Surrogate-model predictions

surrogate HSE06 predicts that a complex of substitutional Be on the Hf sublattice and C at an O site in HfO2 in Pca21 has a fixed-charge binding energy for Be_Hf(-2) + C_O(-2) → Be_Hf–C_O(-4) of -0.68 eV.